Estimated by a model fitted to DFT

[estimated r²SCAN+rVV10] film of copper(110) [Fm3̄m] on PtSn(101̄0) [P6₃/mmc]: work of separation (WoS) = 2.22 J m⁻²
[estimated r²SCAN+rVV10] film of Ba₂NF(101̄4) [R3̄m] on Th₂N₂Te(102) [I4/mmm]: work of separation (WoS) = 1.23 J m⁻²